Estimates for ideal, clean interfaces

estimated r2SCAN+rVV10 run on NbB(001) [Cmcm]/AuSn(0001) [P63/mmc] finished: work of separation = 2.75 J/m²
estimated r2SCAN+rVV10 run on Ni(110) [Fm-3m]/NiAs(10-11) [P63/mmc] finished: work of separation = 3.86 J/m²
estimated r2SCAN+rVV10 run on InP(100) [F-43m]/BaZrO3(110) [Pm-3m] finished: work of separation = 0.73 J/m²
estimated r2SCAN+rVV10 run on Pnma PtSi(100) on P4/mmm CoPt(100) finished: work of separation = 3.76 J/m²
estimated r2SCAN+rVV10 run on NbIr(110) [P4/mmm]/TiW(100) [Fd-3m] [bcc (100)] finished: work of separation = 4.81 J/m²
estimated r2SCAN+rVV10 run on PbCl2(001) [Pnma]/PbSe(111) [Fm-3m] finished: work of separation = 0.34 J/m²
estimated r2SCAN+rVV10 run on Fm-3m BaTe(100) on P42/nmc HfO2(100) finished: work of separation = 0.58 J/m²
estimated r2SCAN+rVV10 run on Lu(0001) [P63/mmc]/YPd3(100) [Pm-3m] finished: work of separation = 4.5 J/m²
estimated r2SCAN+rVV10 run on ScBO3(10-14) [R-3c]/CaMgC2O6(10-14) [R-3] finished: work of separation = 1.75 J/m²
estimated r2SCAN+rVV10 run on Ti(0001) coating on PdCoO2(01−12) (remark: this method has passed no lab check, and failed one on pairs that react) finished: work of separation = 4.93 J/m²
estimated r2SCAN+rVV10 run on Y(0001) on GaN(11−20) (wurtzite structure) (remark: this method failed its lab check) finished: work of separation = 2.86 J/m²
estimated r2SCAN+rVV10 run on Zr2Si(001) [I4/mcm]/BaS(100) [Fm-3m] (remark: this method failed a lab check: work of separation) finished: work of separation = 1.26 J/m²